Machine-learning estimates, not calculations

Compound; Symmetry; Case; Method; Remark; Result
alpha-quartz germania; -; substitutional Cl on the O site paired with an O vacancy; ML-predicted HSE; -; pair binding energy (Cl_{O}^{•} + V_{O}^{×} ⇌ (Cl_{O}-V_{O})^{•}, > 0 is attractive) 0.36 eV
4H-silicon carbide; P6_3mc; substitutional Ba on the Si site paired with substitutional Ga on the Si site; estimated HSE; shallow levels aren't counted; (0/1+) CTL above the VBM 0.46 eV